# Output of a DFT surrogate for possibly hypothetical materials (not calculations)

- Ga3Mo on amorphous HfO2: ML-DFT (r2SCAN) (remark: a learned potential made the glass; this method failed a lab check) effective work function 3.88 eV
- Sr2GdIn3O8 [R3m]: ML-DFT (r2SCAN) static dielectric constant ε$_0$ 11.4
- MgZr2F10 [C2/c]: ML-hybrid DFT (HSE06) high-frequency dielectric constant ε$_∞$ 2.13
- Zn3Si9B36C [R3m]: ML-DFT (r2SCAN) compression modulus 167 GPa
- BeCdS$_2$ [I-42m]: ML-DFT (r2SCAN) isotopically pure average lattice thermal conductivity at 300 K (r2SCAN, BTE) 10.3 W m-1 K-1
- C$_{28}$H$_{46}$Mn [P-1]: ML-r²SCAN+rVV10 compression modulus 12.6 GPa
- ZnLu$_2$O$_4$ [Pmn2$_1$]: ML-DFT (r2SCAN) compression modulus 146 GPa
- YGe deposited on Ga$_2$AsSb (110): ML-DFT (r2SCAN) interfacial energy γ -0.13 J/m2
- Ag2MgSiO2Se2 [C2], (100) surface: an ML model of the study of adsorption in HSE06 (starting from r²SCAN+rVV10's structures) E$_{ads}$(H) from HSE06 0.97 eV
- crystalline NbRuC2 on amorphous Al2O3 with 7 O/nm² between them: ML-DFT (r2SCAN) (remark: a learned potential made the glass) unrelaxed W$_{sep}$ 1.79 J/m2
- CaO [Fm-3m], migration of the O vacancy, ion charge: -2, path: the easiest: ML-r²SCAN on a learned potential's paths barrier height for migration 2.02 eV
- PtCuRa$_3$O$_6$ [R3c]: ML-hybrid DFT (HSE06) predicted energy band gap 2.78 eV